Sr4Pd2Ag5 (P2/m), (106) surface; ML-DFT (r2SCAN); work function: 2.97 eV